Estimates for ideal, clean interfaces

ML-estimated r2SCAN+rVV10 predicts that P63/mmc Hf(10-10) on P4/nmm InBi(102) has an ideal work of separation (W_sep) of 2.25 J m-2.
ML-estimated r2SCAN+rVV10 predicts that Cmcm SrSn(001) on Pnma SrZnO2(101) (remark: this method failed a lab check: work of separation) has an ideal work of separation (W_sep) of 1.1 J m-2.
ML-estimated r2SCAN+rVV10 predicts that Ce(001) on Co-terminated CoSi(111) (remark: this method has passed no lab check, and failed one on pairs that react) has a separation work of 3.54 J m-2.
ML-estimated r2SCAN+rVV10 gives CaAg(010) [Cmcm]/BaCu₂S₂(001) [Pnma] (remark: this method failed a lab check: work of separation) an ideal work of separation (W_sep) of 1.94 J m-2.